Estimates for ideal, clean interfaces

- Fm-3m Co2FeAl(111)/P4/mmm CoPt(100) interface: ML-predicted r2SCAN+rVV10 interface separation energy 4.04 J/m²
- P2_13 CoSi(111)/Pnma BaCO3(001) interface: ML-predicted r2SCAN+rVV10 (remark: this method failed a lab check: work of separation) interface separation energy 0.58 J/m²
- I4/mmm TiGa3(001)/R-3m Sr3V2O8(01-12) interface: ML-predicted r2SCAN+rVV10 (remark: this method failed a lab check: work of separation) interface separation energy 1.16 J/m²
- Fm-3m K2Se(110) on Fm-3m Rb2S(110): ML-predicted r2SCAN+rVV10 interface separation energy 0.66 J/m²
- Fm-3m ThSe(100)/C2/m TiO(201) interface: ML-predicted r2SCAN+rVV10 interface separation energy 1.78 J/m²
- Fd-3m Ge(110)/F-43m BeTe(110) interface: ML-predicted r2SCAN+rVV10 interface separation energy 1.59 J/m²
- In(101) on top of Mo-terminated Mo3Si(001): ML-predicted r2SCAN+rVV10 (remark: this method has passed no lab check, and failed one on pairs that react) work of interfacial separation per unit area 2.47 J/m²
- F-43m CdS(110) on Fddd Sc2Te3(001): ML-predicted r2SCAN+rVV10 interface separation energy 0.96 J/m²